Properties predicted by machine learning for materials that may not exist (not first-principles results):

crystal	space group	system	method	remark	result
amorphous Mg0.61Al0.39O1.2	-	-	ML-r2SCAN	a learned potential made the glass	εs 9.4
amorphous Al0.56Ti0.44O1.72	-	-	ML-r2SCAN with HSE06's shift	a learned potential made the glass; this method failed a lab check	predicted optical band gap (Tauc) 4.22 eV
Ni3Ge on CdSe(0001)	-	-	ML-r2SCAN	-	areal energy density of the interface 1.07 J m⁻²
BaMg2Bi2	P-3m1	Li on Mg's site	ML-r2SCAN+rVV10 with HSE06 band edges	further charges may be stable	acceptor ionization energy (−1/0) 0.01 eV
InxAl1−xP (x = 0.3125)–Al0.1875Ga0.8125As0.8125Sb0.1875 heterointerface on a (001) GaSb substrate	-	-	ML-HSE06 with spin–orbit coupling	this method failed a lab check	conduction band offset Ec(Al0.1875Ga0.8125As0.8125Sb0.1875) − Ec(In0.3125Al0.6875P) -0.21 eV
CuF2(201)	Pa-3	from the bulk band edges	ML-HSE06	-	valence band maximum below the vacuum level 9.03 eV
Mg2HF3(111)	Pn-3m	-	ML-r2SCAN	-	valence band maximum below the vacuum level 7.04 eV
MgHfB4	R3m	-	ML-PBEsol	-	predicted band-gap energy 0.00 eV
Sr4Cu5Pd6Pb6	Cmmm	-	ML-r2SCAN	-	electron-phonon resistivity at 300 K 39.0 uOhm cm
ordered Sr0.5Ca1.5Ge	Pmc2_1	Cl in an interstitial position, in the growth regime where the defect forms most readily	ML-r2SCAN with HSE06 band edges	further charges may be stable	E_form (EF at midgap) 1.61 eV
1L-SnS2/Cd(0001) interface	-	-	ML-r2SCAN+rVV10	-	unrelaxed work of adhesion 0.55 J m⁻²
trigonal SrMg2Bi2(0001) covered by trigonal GaPO4(0001)	-	-	ML-r2SCAN+rVV10	this method failed a lab check	W_sep 2.16 J m⁻²
PdAs2 on Ge(110)	-	-	ML-r2SCAN with HSE06 band edges	this method failed a lab check	Schottky barrier height for electrons 0.62 eV
amorphous silicon lanthanum oxynitride (Si0.75La0.25O0.75N0.75)	-	-	ML-r2SCAN with HSE06's shift	a learned potential made the glass; this method failed a lab check	predicted optical band gap (Tauc) 4.59 eV
Rb3Sn4	I-43m	(100) surface	ML-r2SCAN	-	surface energy per unit area 0.23 J m⁻²
GaAs1−xSbx (x = 0.75)–ZnxMg1−xSe (x = 0.625) heterointerface on a (001) InP substrate	-	-	ML-HSE06 with spin–orbit coupling	this method failed a lab check	valence band offset Ev(GaAs0.25Sb0.75) − Ev(Zn0.625Mg0.375Se) 1.81 eV
InSe	P6_3/mmc	Br replacing Se	ML-r2SCAN+rVV10 with HSE06 band edges	further charges may be stable	transition level ε(0/+1) measured from the VBM 1.17 eV
Hf3Pd7Si4	C2/m	-	ML-r2SCAN	-	predicted band-gap energy 0.00 eV
P-3m1 Ge2Sb2Te5(0001) on Cmcm ScGe2(010)	-	-	ML-r2SCAN+rVV10	this method failed a lab check	W_sep 1.06 J m⁻²
Ga6As4Se9	P1	Ga vacancy	ML-r2SCAN with HSE06 band edges	further charges may be stable	acceptor ionization energy (−1/0) 0.40 eV
Sr3Al2HfO8	P-3m1	(0001) surface	ML-RPBE	-	DFT (RPBE) adsorption energy for S* 0.95 eV
Na2In4O7	I-42m	-	ML-r2SCAN	-	high-frequency dielectric constant ε∞ (r2SCAN) 3.79
rhombohedral KErTe2(0001) covered by tetragonal GeO2(100)	-	-	ML-r2SCAN+rVV10	this method failed a lab check	W_sep 0.44 J m⁻²
amorphous S0.85H0.15 (2.238 g/cc)	-	-	ML-r2SCAN+rVV10	a learned potential made the glass	energy of formation ΔEf 0.19 eV atom⁻¹
P6322 Ni3N(10-11) on Pnma SrCaSn(101), fit 3	-	-	ML-r2SCAN+rVV10 with HSE06 band edges	this method failed a lab check	Schottky barrier height for electrons 0.36 eV
Na2IrO3	P-1	-	ML-r2SCAN	-	bulk modulus B 101 GPa
CaCe4N6(110)	P4_2/nmc	-	ML-r2SCAN	-	valence band maximum below the vacuum level 3.62 eV
ZnPO4·H2O	C2/c	-	ML-r2SCAN+U	without LO-TO splitting	highest-frequency Γ mode without LO–TO splitting 3445 cm^-1
Bi2NiTiO6	P212121	-	ML-r2SCAN	-	high-frequency relative permittivity 6.53
amorphous As93Ta7 oxynitride with 12% N	-	-	ML-r2SCAN	a learned potential made the glass	per-atom formation energy -1.72 eV atom⁻¹
BiZr3F15(01-1)	P-1	from the bulk band edges	ML-HSE06	-	valence band maximum below the vacuum level 10.67 eV
amorphous Nb0.84Si0.1La0.06Ox	-	-	ML-r2SCAN with HSE06's shift	a learned potential made the glass; this method failed a lab check	predicted optical band gap (Tauc) 4.23 eV